props['Ba3CaHf4HgO13']['ML-estimated volume per atom'] = '15.00 Å³'
Does anyone have the ML-estimated volume per atom of PdMnO2 handy?
It's 11.42 Å³.
As a reference point, Ga0.36HS1.64O6 has an ML-estimated volume per atom of 12.20 Å³.
Assume the ML-estimated volume per atom of Na5ScP2O8F2 (P3) is 11.77 Å³.
Here, Mo2Pb9B6O22 has an ML-estimated mean atomic volume of 13.4 Å³ per atom.
Just to confirm, the room-temperature ML-estimated volume per atom of Ca3Al2Ge4O14 is 12.00 Å³.
If I recall correctly, Ba4Pt3Sb20 has an ML-estimated volume per atom of 29.7 Å³/atom.
Lab notebook, p. 12: SrMn6Ge6, ML-estimated volume per atom = 15.54 Å³